Machine-learning estimates, not calculations

We ran surrogate HSE06 on Ca on Al's site next to N on O's site in θ-Al2O3 and found that its binding energy of the complex formed via Ca_Al(-1) + N_O(0) → Ca_Al–N_O(-1) is -0.04 eV.
We ran estimated HSE06 on a single K interstitial immediately neighbouring Te occupying one As site in zinc-blende AlAs and found that its binding energy (positive if they attract) (Te_As(+1) + K_i(+1) + 2 e⁻ → Te_As–K_i(0)) is -0.11 eV.
When the I_O-P_Hf complex in monoclinic HfO2 is calculated with surrogate HSE06, the Fermi-level-dependent binding energy at mid-gap is 1.42 eV.
When a complex of Ga on the P site and an extra, interstitial P atom in zinc-blende InP (space group F-43m) is calculated with ML-predicted HSE06, the binding energy when E_F lies at the conduction band's bottom is 1.02 eV.
When one Sn atom in place of a host Sc atom paired with a single N atom replacing O at nearest-neighbour distance in cubic Sc2O3 (space group Ia-3) is calculated with ML-HSE06, the pair binding energy (N_O(-1) + Sn_Sc(+1) → N_O–Sn_Sc(0)) is 0.86 eV.
We ran estimated HSE06 on a vacant N site immediately neighbouring a vacancy on the N sublattice in wurtzite GaN and found that its binding energy of the +4 complex is -0.88 eV.
We ran ML-estimated HSE06 on Ti substituting for Zr next to one Nb atom in place of a host Zr atom in monoclinic ZrO2 and found that its stabilization energy of the pair in Nb_Zr(+1) + Ti_Zr(0) → Nb_Zr–Ti_Zr(+1) is 0.09 eV.
We ran ML-predicted HSE06 on the Ta_Ge substitutional defect and interstitial O side by side in quartz-type GeO2 and found that its binding energy (positive if they attract) (Ta_Ge(+1) + O_i(+1) → Ta_Ge–O_i(+2)) is -0.4 eV.
When the K_Y-Sc_Y pair in bixbyite Y2O3 is calculated with ML-predicted HSE06, the binding energy when E_F lies at the conduction band's bottom is 0.02 eV.
We ran ML-HSE06 on an interstitial Ni atom and Ta occupying one Si site on neighbouring sites in zinc-blende SiGe (an ordered alloy) and found that its E_B (neutral) is 0.34 eV.
We ran ML-HSE06 on Si at a B site beside C at a B site in bulk hexagonal BN and found that its pair binding energy (C_B(0) + Si_B(0) → C_B–Si_B(0)) is 0.94 eV.
When an iron atom occupying a hafnium site next to an extra, interstitial potassium atom in HfZrO4 (space group Pc) (an ordered alloy) is calculated with ML-estimated HSE06, the neutral complex dissociation energy is 4.95 eV.
When Sc replacing an In atom beside Sc substituting for Ga in InGaZnO4 (space group P2/m) (an ordered alloy) is calculated with surrogate HSE06, the binding energy when E_F lies at mid-gap is 0.08 eV.
We ran ML-HSE06 on In on the Sn sublattice and Si on the Sn sublattice side by side in rutile SnO2 and found that its fixed-charge binding energy for In_Sn(0) + Si_Sn(+1) → In_Sn–Si_Sn(+1) is 0.64 eV.
We ran estimated HSE06 on the nearest-neighbour configuration of Ga occupying one Al site and one W atom in place of a host Al atom in wurtzite AlN (space group P63mc) and found that its E_B (neutral) is -0.02 eV.
We ran ML-HSE06 on magnesium at a strontium site next to an Y_Ti substitution in tetragonal SrTiO3 and found that its binding energy associated with Mg_Sr(0) + Y_Ti(-1) → Mg_Sr–Y_Ti(-1) is 0.07 eV.
We ran ML-HSE06 on a Cu atom at an interstitial site next to a Fe interstitial in C (space group Fd-3m) and found that its binding energy (positive if they attract) (Cu_i(0) + Fe_i(0) → Cu_i–Fe_i(0)) is 2.15 eV.
We ran ML-HSE06 on the 1NN complex of the B_Cd substitutional defect with a single Ga atom replacing Cd in zinc-blende CdTe and found that its association energy for B_Cd(+1) + Ga_Cd(+1) → B_Cd–Ga_Cd(+2) is -0.18 eV.
When Nb on Si's site next to S on O's site in orthorhombic Si2N2O is calculated with ML-estimated HSE06, the charge-conserving binding energy for Nb_Si(0) + S_O(0) → Nb_Si–S_O(0) is 0.61 eV.
When Cd on Ca's site next to Li on Ca's site in CaF2 (space group Fm-3m) is calculated with surrogate HSE06, the charge-neutral pair binding energy is 0.56 eV.
We ran ML-predicted HSE06 on Lu occupying one Zn site and substitutional Fe on the Zn site side by side in wurtzite ZnO (space group P63mc) and found that its binding energy for Fe_Zn(+1) + Lu_Zn(+1) → Fe_Zn–Lu_Zn(+2) is -0.35 eV.
When a nearest-neighbor pair of a Pd_Si substitution and As in place of one Si atom in silicon is calculated with ML-HSE06, the binding energy for As_Si(+1) + Pd_Si(-1) + e⁻ → As_Si–Pd_Si(-1) is 0.89 eV.
When S in place of one Se atom next to S substituting for Se in zinc-blende ZnSe is calculated with ML-estimated HSE06, the complex binding energy with E_F at the conduction band's bottom is 0.06 eV.
When the first-neighbour pair formed by the Hf_Mo substitutional defect and a single W atom replacing Mo in 2H-MoS2 (space group P63/mmc) is calculated with ML-estimated HSE06, the binding energy with the Fermi level at the valence band's top is -0.07 eV.
When the first-neighbour pair formed by the Lu-on-B substitution and substitutional Sn on the B site in cubic BAs (space group F-43m) is calculated with ML-predicted HSE06, the Fermi-level-dependent binding energy at mid-gap is -0.14 eV.
When the V_Mg defect and Fe at a site normally held by Mg side by side in rock-salt MgO is calculated with estimated HSE06, the binding energy (positive if they attract) (Fe_Mg(+2) + v_Mg(0) → Fe_Mg–v_Mg(+2)) is 0.57 eV.
When the Al_Si-Re_Si pair in β-Si3N4 is calculated with ML-predicted HSE06, the binding energy (positive if they attract) (Al_Si(-1) + Re_Si(-1) → Al_Si–Re_Si(-2)) is -0.43 eV.
When a Cu atom at an interstitial site next to interstitial Cu in α-quartz SiO2 is calculated with estimated HSE06, the binding energy (positive if they attract) (between neutral defects) is 3.8 eV.
We ran surrogate HSE06 on interstitial Cr next to interstitial Fe in diamond-cubic Ge and found that its binding energy (positive if they attract) (Fermi level at the conduction band's bottom) is 0.59 eV.
We ran ML-estimated HSE06 on the first-neighbour pair formed by one Ta atom in place of a host La atom and substitutional Y on the La site in rhombohedral LaAlO3 and found that its binding energy, neutral complex from neutral partners is 0.08 eV.
When the K_i defect in the first coordination shell of Ga at a site normally held by O in wurtzite BeO is calculated with ML-HSE06, the binding energy, neutral complex from neutral partners is 6.16 eV.
When substitutional S on the C site next to an interstitial Cu atom in 4H-SiC (space group P63mc) is calculated with ML-HSE06, the binding energy for all-neutral constituents is 1.31 eV.